Rough figures, taken from calculations and perturbed at random

monoclinic HfO2 in P21/c, N on O's site next to Sr on Hf's site
functional: approximate DFT-HSE06
transition level ε(-/3-) measured from the VBM: 2.61 eV